A fitted model's guesses for materials that may not exist:

- In3Ga5Ge [#15]: ML-r2SCAN predicted energy band gap 0.0 eV
- CuBi2F8 [C2/m]: ML-r2SCAN+rVV10 (remark: without LO-TO splitting) maximum zone-center phonon frequency (no LO-TO splitting) 518 cm^-1
- a-Ta0.59Hf0.38Si0.03O2.295: ML-r2SCAN+rVV10 (remark: a learned potential made the glass) formation energy E_f -3.3 eV/atom
- Sr3Si4AsPt3 [#187]: ML-r2SCAN+rVV10 compression modulus 95 GPa
- BaLa2O2 [#156]: ML-r2SCAN heat of formation -2.3 eV/atom
- a-HfOxNy (N/(N+O) = 0.34): ML-r2SCAN+rVV10 (remark: a learned potential made the glass) tensile modulus 165 GPa
- K0.5Na0.5TaO3/Ba0.5Ca0.5Zr0.25Hf0.75O3 heterostructure grown on K0.5Ag0.5NbO3(001): an ML model of a dielectric-dependent hybrid with spin–orbit coupling (remark: this method failed a lab check) hole barrier from K0.5Na0.5TaO3 into Ba0.5Ca0.5Zr0.25Hf0.75O3 0.2 eV
- C12H12O3SeW [#2]: ML-HSE06 optical permittivity ε_opt 3.2
- a-Sn0.44Ga0.26Mg0.18Zn0.12O1.57: ML-r2SCAN+rVV10 (remark: a learned potential made the glass) tensile modulus 125 GPa
- Ce2ZnRhO6 [#146]: ML-HSE06 predicted energy band gap 1.6 eV
- InAlSb (6.25% In)/AlAs heterostructure grown on In0.3125Al0.6875Sb(110): ML-HSE06 with spin–orbit coupling (remark: this method failed a lab check) hole barrier from In0.0625Al0.9375Sb into AlAs 0.3 eV
- interface between CrIn and a-Al2O3: ML-r2SCAN (remark: a learned potential made the glass; this method failed a lab check) effective metal work function 4.2 eV